Cu2Ni3Se5 (space group P6_222, hexagonal) / ML-r²SCAN, quasi-harmonic to first order / r2SCAN-calculated average linear thermal expansivity at T = 300 K 12.8 ppm/°C
TaVSe3 (space group C2/m) / ML-r²SCAN, quasi-harmonic to first order / r2SCAN-calculated average linear thermal expansivity at T = 300 K 11.3 ppm/°C
Ba6VCr3Te6Se2O6 (space group P-1, triclinic) / ML-r2SCAN / orientation-averaged linear expansion coefficient α(300 K) 15.2 ppm/°C
Sr2NiWO6 (space group Fm-3m, cubic) / ML-r²SCAN+U / orientation-averaged linear expansion coefficient α(300 K) 10.0 ppm/°C
Ho3NbO7 (space group P2_1/c, monoclinic) / ML-r²SCAN, quasi-harmonic to first order / r2SCAN-calculated average linear thermal expansivity at T = 300 K 6.6 ppm/°C
Zr3ScAl7Fe5Ir3 (space group R3m, rhombohedral) / ML-r2SCAN / orientation-averaged linear expansion coefficient α(300 K) 8.3 ppm/°C
Ca6PS4 (space group Cmcm, orthorhombic) / ML-r²SCAN+rVV10 / orientation-averaged linear expansion coefficient α(300 K) 14.0 ppm/°C
CaGaGe (space group Cmmm, orthorhombic) / ML-r²SCAN+rVV10, quasi-harmonic to first order / r2SCAN-calculated average linear thermal expansivity at T = 300 K 17.6 ppm/°C
Zr3Ti9Cu4N4 (space group P-6m2, hexagonal) / ML-r2SCAN / orientation-averaged linear expansion coefficient α(300 K) 8.4 ppm/°C
Mg7Ga4AuO11 (space group R-3c, rhombohedral) / ML-r2SCAN / orientation-averaged linear expansion coefficient α(300 K) 9.5 ppm/°C
La2CoNiC (space group P4/mmm, tetragonal) / ML-r2SCAN / orientation-averaged linear expansion coefficient α(300 K) 8.2 ppm/°C
RaBe2P2 (space group I4/mmm, tetragonal) / ML-r2SCAN / orientation-averaged linear expansion coefficient α(300 K) 13.4 ppm/°C
La3Co2Ge3 (space group Cmcm) / ML-r2SCAN / orientation-averaged linear expansion coefficient α(300 K) 12.7 ppm/°C
Au17GaAl18S36 (space group P-6m2) / ML-r²SCAN+rVV10, quasi-harmonic to first order / r2SCAN-calculated average linear thermal expansivity at T = 300 K 6.1 ppm/°C
MgCa3S4 (space group P-43m, cubic) / ML-r²SCAN+rVV10, quasi-harmonic to first order / r2SCAN-calculated average linear thermal expansivity at T = 300 K 4.9 ppm/°C
Y3AlSb (space group Pbcn, orthorhombic) / ML-r²SCAN, quasi-harmonic to first order / r2SCAN-calculated average linear thermal expansivity at T = 300 K 10.7 ppm/°C
Gd3InSi (space group I4/mcm, tetragonal) / ML-r2SCAN / orientation-averaged linear expansion coefficient α(300 K) 11.2 ppm/°C
Zr3Al2O (space group P4_132, cubic) / ML-r²SCAN, quasi-harmonic to first order / r2SCAN-calculated average linear thermal expansivity at T = 300 K 8.3 ppm/°C
Ca2U2B3As3Os7 (space group Im-3m, cubic) / ML-r²SCAN, quasi-harmonic to first order / r2SCAN-calculated average linear thermal expansivity at T = 300 K 7.6 ppm/°C
FeAsO4 (space group Cmmm, orthorhombic) / ML-r²SCAN, quasi-harmonic to first order / r2SCAN-calculated average linear thermal expansivity at T = 300 K 7.0 ppm/°C
YAu2Zn6 (space group P4/mmm, tetragonal) / ML-r²SCAN, quasi-harmonic to first order / r2SCAN-calculated average linear thermal expansivity at T = 300 K 17.9 ppm/°C
CsAuC8 (space group Pmmm) / ML-r2SCAN / orientation-averaged linear expansion coefficient α(300 K) 12.3 ppm/°C
SnS (space group F-43m) / ML-r²SCAN+rVV10 / orientation-averaged linear expansion coefficient α(300 K) 9.8 ppm/°C
Be3Si10B36C (space group R3m, rhombohedral) / ML-r²SCAN, quasi-harmonic to first order / r2SCAN-calculated average linear thermal expansivity at T = 300 K 3.8 ppm/°C